Task: estimate the ML-r2SCAN+rVV10 with HSE06 band edges result for RbTbSe₂ (101̄4) (R3̄m) with a PrHg (100) (Pm3̄m) overlayer (remark: this method failed a lab check; 4f levels left out).
Answer: barrier height ΦBn 0.19 eV

Q: What does ML-r2SCAN give for amorphous Ag51Ti49 oxide (remark: a learned potential made the glass)?
A: The static dielectric constant ε0 is 25.1.